| Crystal | Space group | Functional | Abbe number |
|---|---|---|---|
| La₉H₁₈Br₂Te₃S | P-1, no. 2 | ML-r²SCAN+rVV10 shifted to the HSE06 gap | 9 |
| RbMgIrCl6 | P312 | ML-r²SCAN+rVV10 shifted to the HSE06 gap | 30 |
| N₉H₁₃O | P-1, no. 2 | ML-r²SCAN+rVV10 shifted to the HSE06 gap | 48 |
| Rb₂Al₆O₉F₂ | Cc, no. 9 | ML-r²SCAN shifted to the HSE06 gap | 75 |
| CsKMgBr4 | P21/m | ML-r²SCAN+rVV10 shifted to the HSE06 gap | 38 |
| cesium sodium yttrium fluoride | Fm-3m, no. 225 | ML-r²SCAN shifted to the HSE06 gap | 90 |
| NaCeGa₄S₈ | Fddd, no. 70 | ML-r²SCAN shifted to the HSE06 gap | 30 |
| zinc hexafluoroantimonate | P-1, no. 2 | ML-r²SCAN+rVV10 shifted to the HSE06 gap | 76 |